Estimates, from a fitted model

# ML-estimated lattice thermal conductivity [W/(m K)]
AgPS2 | 0.67
Ta0.995Ni0.005As2 (tantalum nickel arsenide) | 15
Nd0.85Pt0.59Os3.41Sb12 (neodymium platinum osmium antimonide) | 1.4
FeAsRh | 3.6
intermetallic PrCuBi2 | 2.0
Ni6Ge2.5P0.5 | 2.1
intermetallic DyAlOs | 6.2
Ir3.76Rh0.24Pd7P6 (iridium rhodium palladium phosphide) | 3.4
Zn2Ag4Sn3Te9 (zinc silver tin telluride) | 0.67
intermetallic Mg3Os | 3.5
Hg4Se3 (mercury selenide) (Pnnm) | 0.35
Ge2Sb2Yb5 | 1.6
SrAl2S4 (strontium aluminum sulfide) | 2.9
Be3P2 (beryllium phosphide) | 21
Eu0.05Cd0.95Se (europium cadmium selenide) | 3.9
PrAsS (Pnma) | 4.1